ML-r²SCAN+rVV10 gives Rb<sub>2</sub>AgNdBr<sub>6</sub> (Fm-3m) (remark: 4f levels left out) a predicted band gap of 3.6 eV.